Estimated by a model fitted to DFT

Within ML-predicted HSE06 hybrid DFT, I on O's site next to In on Zn's site in wurtzite ZnO (P63mc) is found to have a binding energy E$_b$ (positive if bound) for (I$_\text{O}$-In$_\text{Zn}$)$^{2+}$ from I$_\text{O}^{+}$ + In$_\text{Zn}^{+}$ of -0.66 eV.
Within surrogate HSE06 hybrid DFT, Cu on Hf's site next to Sc on Hf's site in monoclinic HfO2 (P21/c) is found to have a binding energy E$_b$ (positive if bound) for (Cu$_\text{Hf}$-Sc$_\text{Hf}$)$^{0}$ from Cu$_\text{Hf}^{+}$ + Sc$_\text{Hf}^{-}$ of 0.79 eV.
Within ML-HSE06 hybrid DFT, an Y–Be defect pair (YIn–BeIn) in cubic In$_2$O$_3$ (remark: shallow levels aren't counted) is found to have a (0/-) acceptor level above the valence band of 1.24 eV.
Ti on Ga's site next to interstitial Be in zinc-blende GaP (F-43m) was studied in ML-estimated HSE06 hybrid DFT, where its binding energy E$_b$ (positive if bound) for E$_F$ at the VBM equals -0.58 eV.
A Be–Zn defect pair (Be$_\text{i}$–Zn$_\text{Si}$) in Si was studied in estimated HSE06 hybrid DFT (remark: shallow levels aren't counted), where its (+/0) donor level above the valence band equals 0.06 eV.
Within surrogate HSE06 hybrid DFT, a S–P defect pair (SO–PGa) in monoclinic Ga$_2$O$_3$ is found to have a binding energy E$_b$ (positive if bound) for (P$_\text{Ga}$-S$_\text{O}$)$^{0}$ from P$_\text{Ga}^{0}$ + S$_\text{O}^{0}$ of 0.33 eV.
Within ML-HSE06 hybrid DFT, P on Ga's site next to S on N's site in wurtzite GaN (P63mc) is found to have a binding energy E$_b$ (positive if bound) for (P$_\text{Ga}$-S$_\text{N}$)$^{3+}$ from P$_\text{Ga}^{2+}$ + S$_\text{N}^{+}$ of -1.3 eV.
A C–C defect pair (C$_\text{i}$–C$_\text{Al}$) in alpha-Al$_2$O$_3$ was studied in estimated HSE06 hybrid DFT, where its binding energy E$_b$ (positive if bound) for (C$_\text{Al}$-C$_\text{i}$)$^{+}$ from C$_\text{Al}^{+}$ + C$_\text{i}^{0}$ equals 4.03 eV.